Machine-learning estimates for real and hypothetical materials (not first-principles results)

Task: estimate the ML-r2SCAN+U result for BeCdGe4Pt2O12 (C2/c).
Answer: orientation-averaged linear expansion coefficient α(300 K) 3.5 10⁻⁶/K

Q: What does an ML model of the study of a defect (r2SCAN, against HSE06's band edges, with one trapped carrier's self-interaction removed) give for interstitial H in BaAl2Sb2O7 (R32) (remark: further charges may be stable)?
A: The E$_{form}$ (mid-gap Fermi level, growth conditions favoring the defect) is 0.91 eV.

Q: What does ML-HSE give for CsK$_{3}$Rb$_{2}$Si$_{3}$O$_{9}$ (R$\bar{3}$c)?
A: The predicted E$_{g}$ is 5.36 eV.

Task: estimate the ML-HSE result for Ti2Ni2Ga2Ge7 (Imm2).
Answer: predicted E$_{g}$ 0.00 eV

Q: What does ML-r2SCAN+rVV10 give for P6/mmm YCu5(11-21) on P21/c HfO2(10-1) (remark: this method failed a lab check)?
A: The work of interfacial separation is 1.78 J/m2.

Task: estimate the ML-r2SCAN+rVV10 result for Ba$_{3}$Y$_{4}$O$_{9}$ (R$\bar{3}$m).
Answer: CBM effective mass 1.04 m_0

Task: estimate the ML-r2SCAN+U result for a neutral vacant oxygen site (VO) in SrTi$_{2}$O$_{5}$ (Pnma) (at the O-rich extreme).
Answer: defect formation energy 5.55 eV

Task: estimate the ML-r2SCAN with HSE06 band edges result for InAs(100) covered by Hf$_{2}$Au (remark: this method failed a lab check).
Answer: n-SBH -0.48 eV

Q: What does ML-HSE06+SOC give for the interface of Al$_{0.3125}$Ga$_{0.6875}$As$_{0.75}$P$_{0.25}$ with Si$_{1-x}$Ge$_{x}$ (x = 0.25), strained to GaAs (001) (remark: this method failed a lab check)?
A: The hole barrier from Al$_{0.3125}$Ga$_{0.6875}$As$_{0.75}$P$_{0.25}$ into Si$_{0.75}$Ge$_{0.25}$ is -0.28 eV.

Q: What does ML-r²SCAN give for amorphous HfO$_{2}$ covered by crystalline Be$_{3}$HfN$_{4}$, with 7 O/nm² at the interface (remark: a learned potential made the glass; this method failed a lab check)?
A: The Φ$_{m}$,eff is 4.62 eV.

Task: estimate the ML-r2SCAN+rVV10 result for Y2P2IrO7 (P3m1) (remark: without LO-TO splitting).
Answer: highest-frequency Γ mode without LO–TO splitting 1059 cm-1

Task: estimate the ML-r²SCAN result for TiV$_{4}$Ni$_{4}$P$_{4}$(231) (I4/m).
Answer: oxygen adsorption energy calculated with the r²SCAN functional -2.15 eV

Task: estimate the ML-r2SCAN+rVV10 with HSE06 band edges result for a film of rhombohedral InBO$_{3}$(10$\bar{1}$4) on monoclinic TaON(100).
Answer: hole barrier from InBO$_{3}$ into TaON -0.98 eV

Task: estimate the ML-r2SCAN+rVV10 with HSE06 band edges result for Sn(100) on Si-ended La2SiO5(010) (X1 oxyorthosilicate structure).
Answer: n-SBH 2.24 eV

Q: What does ML-r2SCAN+rVV10 give for PdTe$_{2}$(100) (Pa$\bar{3}$)?
A: The E$_{vac}$ − E$_{F}$ is 4.77 eV.

Task: estimate the ML-r²SCAN result for ZnIn$_{2}$S$_{4}$ (I$\bar{4}$) (absolute temperature 300 K).
Answer: κ$_{L}$ (isotopically pure) 8.1 W m⁻¹ K⁻¹